Estimates for ideal, clean interfaces

I4/mmm In(001) on I41/a CaMoO4(001) / ML-predicted r2SCAN+rVV10 (remark: this method failed a lab check: work of separation) / work of separation W_sep 0.4 J/m^2
Cmcm NiB(010) on I41/amd YSi2(001) / ML-predicted r2SCAN+rVV10 / work of separation W_sep 2.51 J/m^2
tetragonal Pt2Si(101) deposited on orthorhombic PtSi(101) / ML-predicted r2SCAN+rVV10 / work of separation W_sep 2.58 J/m^2
orthorhombic ZrPtGe(001) deposited on hexagonal ThIr5(10-10) / ML-predicted r2SCAN+rVV10 / work of separation W_sep 3.92 J/m^2